We used a machine-learned model to estimate what the named method would give for every value below; these are not calculations or measurements. Some random noise has been added.

Turning to the In(101)-on-C-terminated WC(0001) (tungsten carbide type) interface carrying H at 1 monolayer coverage (remark: not checked against measurements), the ML-estimated r²SCAN interfacial work of separation amounts to 0.6 J/m^2.
At the ML-estimated r²SCAN level, the relaxed work of separation (impurity left on the energetically preferred surface) for Au(111)/Mo-terminated MoB<sub>2</sub>(0001) (rhombohedral MoB<sub>2</sub> type) with 9.1e14 Ti atoms per square centimetre between film and substrate (remark: not checked against measurements) is 3.8 J/m^2.
ML-estimated r2SCAN+rVV10 | the Sn(100)-on-Sc-terminated ScB<sub>2</sub>(0001) (aluminium diboride type) interface carrying N at 9.0 atoms per nm² (remark: this method has passed no lab check, and failed one on pairs that react) | work of separation (relaxed, with the impurity staying on whichever surface gives the lower energy) | about 1.8 J/m^2
Using ML-estimated r2SCAN+rVV10, we find that the interfacial work of separation for the Pt(111)/Al<sub>2</sub>SiO<sub>5</sub>(001) (andalusite type) stack with S at 1/3 monolayer coverage between the layers (remark: this method failed a lab check: a work of adhesion's change between two substrates) is 0.5 J/m^2.
The ML-estimated r²SCAN prediction for the work of separation after relaxation of Al<sub>2</sub>O<sub>3</sub>(100) (β-gallia structure) coated with RuAl(110), with H at a dose of 6.1e14 cm^-2 at the boundary (remark: not checked against measurements) is about 0.0 J/m^2.
The table lists the ML-estimated r2SCAN+rVV10 film-substrate work of separation (including relaxation, with the impurity remaining on the surface where it is more stable) for Pd(111) bonded to VB(111) (CrB type) with an amount of Mg equivalent to 0.38 ML in between (remark: this method has passed no lab check, and failed one on pairs that react) as 3.25 J/m^2.
Applied to Sr-terminated SrSnO<sub>3</sub>(010) (orthorhombic perovskite type) coated with Ru(0001), with 3.1e14 Mg atoms per square centimetre at the boundary (remark: not checked against measurements), ML-estimated r²SCAN gives the relaxed separation work (lower of the values for leaving the impurity on the film or on the substrate) as 1.13 J/m^2.
For the Rh(111)/Si-terminated La<sub>2</sub>SiO<sub>5</sub>(010) (X1 oxyorthosilicate type) interface with H at 11.3 atoms per nm² (remark: not checked against measurements), ML-estimated r²SCAN gives the relaxed separation energy per unit area as about 0.5 J/m^2.
The ML-estimated r2SCAN+rVV10 relaxed film-substrate work of separation for N-terminated Ta<sub>2</sub>N(11-21) (ε-Fe2N type) covered first with Cl at a coverage of 0.44 ML and then with Mo(110) (remark: this method has passed no lab check, and failed one on pairs that react) is 0.38 J/m^2.
When an interface holding 3.8e14 F atoms per square centimetre between CuAu(101) and Zr-terminated ZrB<sub>2</sub>(0001) (aluminium diboride type) (remark: not checked against measurements) is treated with ML-estimated r²SCAN, the work of separation after relaxation is 1.8 J/m^2.
With ML-estimated r2SCAN+rVV10, the relaxed work of separation (cost per unit area of detaching the film, with the impurity on the more favourable face) for the CuAu(101)/TiSi<sub>2</sub>(111) (C54 structure) interface after the addition of O at 0.60 monolayer coverage (remark: this method has passed no lab check, and failed one on pairs that react) is 1.1 J/m^2.
